rhombohedral K2MgGeO6 in R-3, no. 148, evaluated at temperature T = 300 K
functional: ML-DFT (r2SCAN)
isotopically pure lattice thermal conductivity: 5.5 W/(m K)